Approximate values from a learned model

[ML-HSE06 + spin-orbit coupling] Al0.9375Ga0.0625N/In0.3125Al0.6875N on Al0.1875Ga0.8125N(0001) (remark: this method failed a lab check): valence band offset of Al0.9375Ga0.0625N with respect to In0.3125Al0.6875N = -0.6 eV
[ML-HSE06 + spin-orbit coupling] GaAs0.3125P0.5Sb0.1875/Al0.625Ga0.375As0.0625P0.9375 heterojunction on a (001) GaAs substrate (remark: this method failed a lab check): valence band offset of GaAs0.3125P0.5Sb0.1875 with respect to Al0.625Ga0.375As0.0625P0.9375 = 0.7 eV
[ML-HSE06 + spin-orbit coupling] GaAs/In0.5Al0.5P heterojunction on a (110) ZnS0.4375Se0.5625 substrate (remark: this method failed a lab check): valence band offset of GaAs with respect to In0.5Al0.5P = 0.8 eV
[ML-HSE06 + spin-orbit coupling] Ge/Si0.59375Ge0.40625 heterojunction on a (110) Si0.25Ge0.75 substrate (remark: this method failed a lab check): valence band offset of Ge with respect to Si0.59375Ge0.40625 = 0.5 eV
[ML-HSE06 + spin-orbit coupling] In0.3125Ga0.6875As0.375Sb0.625/In0.25Ga0.75As0.5Sb0.5 heterojunction on a (001) GaSb substrate (remark: this method failed a lab check): valence band offset of In0.3125Ga0.6875As0.375Sb0.625 with respect to In0.25Ga0.75As0.5Sb0.5 = 0.0 eV
[ML-HSE06 + spin-orbit coupling] GaAs0.625Sb0.375/AlAs0.375Sb0.625 on GaSb(001) (remark: this method failed a lab check): valence band offset of GaAs0.625Sb0.375 with respect to AlAs0.375Sb0.625 = 0.4 eV
[ML-HSE06 + spin-orbit coupling] Si0.875Ge0.125/Si0.84375Ge0.15625 on Si(001) (remark: this method failed a lab check): valence band offset of Si0.875Ge0.125 with respect to Si0.84375Ge0.15625 = 0.0 eV
[ML-HSE06 + spin-orbit coupling] In0.125Ga0.875As0.125Sb0.875/Zn0.4375Mg0.5625S heterojunction on a (001) Si0.375Ge0.625 substrate (remark: this method failed a lab check): valence band offset of In0.125Ga0.875As0.125Sb0.875 with respect to Zn0.4375Mg0.5625S = 2.5 eV
[ML-HSE06 + spin-orbit coupling] InP/AlAs0.5625Sb0.4375 on In0.125Al0.875As(110) (remark: this method failed a lab check): valence band offset of InP with respect to AlAs0.5625Sb0.4375 = -0.4 eV
[ML-HSE06 + spin-orbit coupling] In0.6875Ga0.3125As/In0.5Ga0.5As0.625Sb0.375 heterojunction on a (001) AlAs substrate (remark: this method failed a lab check): valence band offset of In0.6875Ga0.3125As with respect to In0.5Ga0.5As0.625Sb0.375 = -0.5 eV
[ML-HSE06 + spin-orbit coupling] Ge/ZnS0.4375Te0.5625 heterojunction on a (001) InP substrate (remark: this method failed a lab check): valence band offset of Ge with respect to ZnS0.4375Te0.5625 = 1.0 eV
[ML-HSE06 + spin-orbit coupling] GaAs/GaAs0.0625Sb0.9375 heterojunction on a (001) AlP substrate (remark: this method failed a lab check): valence band offset of GaAs with respect to GaAs0.0625Sb0.9375 = -1.1 eV
[ML-HSE06 + spin-orbit coupling] Cd0.6875Mg0.3125Se/CdS0.375Te0.625 heterojunction on a (001) CdTe substrate (remark: this method failed a lab check): valence band offset of Cd0.6875Mg0.3125Se with respect to CdS0.375Te0.625 = -0.5 eV
[ML-HSE06 + spin-orbit coupling] MgSe0.6875Te0.3125/Hg0.625Mg0.375Te heterojunction on a (001) InP substrate (remark: this method failed a lab check): valence band offset of MgSe0.6875Te0.3125 with respect to Hg0.625Mg0.375Te = -1.3 eV
[ML-HSE06 + spin-orbit coupling] In0.3125Ga0.6875As/In0.8125Ga0.1875As on InP(001) (remark: this method failed a lab check): valence band offset of In0.3125Ga0.6875As with respect to In0.8125Ga0.1875As = 0.0 eV
[ML-HSE06 + spin-orbit coupling] In0.3125Al0.6875As0.6875P0.3125/GaAs heterojunction on a (001) Si substrate (remark: this method failed a lab check): valence band offset of In0.3125Al0.6875As0.6875P0.3125 with respect to GaAs = -0.4 eV
[ML-HSE06 + spin-orbit coupling] In0.875Ga0.125As/Cd0.1875Mg0.8125S0.25Se0.75 heterojunction on a (001) InP substrate (remark: this method failed a lab check): valence band offset of In0.875Ga0.125As with respect to Cd0.1875Mg0.8125S0.25Se0.75 = 1.7 eV
[ML-HSE06 + spin-orbit coupling] In0.0625Ga0.9375Sb/InAs0.9375Sb0.0625 heterojunction on a (001) GaSb substrate (remark: this method failed a lab check): valence band offset of In0.0625Ga0.9375Sb with respect to InAs0.9375Sb0.0625 = 0.5 eV
[ML-HSE06 + spin-orbit coupling] InAs0.1875P0.8125/In0.5625Al0.4375As0.9375P0.0625 heterojunction on a (001) InP substrate (remark: this method failed a lab check): valence band offset of InAs0.1875P0.8125 with respect to In0.5625Al0.4375As0.9375P0.0625 = -0.1 eV
[ML-HSE06 + spin-orbit coupling] GaAs/Al0.5625In0.4375As0.3125Sb0.6875 heterojunction on a (110) GaSb substrate (remark: this method failed a lab check): valence band offset of GaAs with respect to Al0.5625In0.4375As0.3125Sb0.6875 = 0.0 eV
[ML-HSE06 + spin-orbit coupling] GaAs/Al0.9375Ga0.0625P0.625Sb0.375 on In0.1875Ga0.8125As(001) (remark: this method failed a lab check): valence band offset of GaAs with respect to Al0.9375Ga0.0625P0.625Sb0.375 = 0.2 eV
[ML-HSE06 + spin-orbit coupling] Hg0.6875Zn0.1875Cd0.125Te/Hg0.25Zn0.0625Cd0.6875Te heterojunction on a (110) CdTe substrate (remark: this method failed a lab check): valence band offset of Hg0.6875Zn0.1875Cd0.125Te with respect to Hg0.25Zn0.0625Cd0.6875Te = 0.2 eV
[ML-HSE06 + spin-orbit coupling] GaAs0.5Sb0.5/GaAs heterojunction on a (001) GaP substrate (remark: this method failed a lab check): valence band offset of GaAs0.5Sb0.5 with respect to GaAs = 0.7 eV
[ML-HSE06 + spin-orbit coupling] Al0.0625Ga0.9375As0.5625Sb0.4375/InP on InP(001) (remark: this method failed a lab check): valence band offset of Al0.0625Ga0.9375As0.5625Sb0.4375 with respect to InP = 0.8 eV
[ML-HSE06 + spin-orbit coupling] Zn0.4375Cd0.5625Se/InAs0.375P0.625 heterojunction on a (001) GaAs substrate (remark: this method failed a lab check): valence band offset of Zn0.4375Cd0.5625Se with respect to InAs0.375P0.625 = -0.7 eV
[ML-HSE06 + spin-orbit coupling] In0.3125Ga0.6875As/In0.9375Al0.0625As heterojunction on a (001) GaAs substrate (remark: this method failed a lab check): valence band offset of In0.3125Ga0.6875As with respect to In0.9375Al0.0625As = -0.2 eV
[ML-HSE06 + spin-orbit coupling] Cd0.75Hg0.25S/Hg0.3125Zn0.6875S0.9375Se0.0625 heterojunction on a (001) MgS0.5Se0.5 substrate (remark: this method failed a lab check): valence band offset of Cd0.75Hg0.25S with respect to Hg0.3125Zn0.6875S0.9375Se0.0625 = -0.2 eV
[ML-HSE06 + spin-orbit coupling] Si0.09375Ge0.90625/Si heterojunction on a (110) Ge substrate (remark: this method failed a lab check): valence band offset of Si0.09375Ge0.90625 with respect to Si = 0.5 eV
[ML-HSE06 + spin-orbit coupling] GaAs0.8125Sb0.1875/Al0.875Ga0.125As heterojunction on a (001) GaAs substrate (remark: this method failed a lab check): valence band offset of GaAs0.8125Sb0.1875 with respect to Al0.875Ga0.125As = 0.8 eV
[ML-HSE06 + spin-orbit coupling] In0.5625Al0.4375As/GaSb heterojunction on a (001) InP substrate (remark: this method failed a lab check): valence band offset of In0.5625Al0.4375As with respect to GaSb = -1.1 eV
[ML-HSE06 + spin-orbit coupling] In0.5Ga0.5As0.0625Sb0.9375/In0.5Ga0.5As0.5Sb0.5 heterojunction on a (001) InP substrate (remark: this method failed a lab check): valence band offset of In0.5Ga0.5As0.0625Sb0.9375 with respect to In0.5Ga0.5As0.5Sb0.5 = 0.4 eV
[ML-HSE06 + spin-orbit coupling] MgSe/GaP0.5Sb0.5 heterojunction on a (001) In0.625Ga0.375P substrate (remark: this method failed a lab check): valence band offset of MgSe with respect to GaP0.5Sb0.5 = -2.0 eV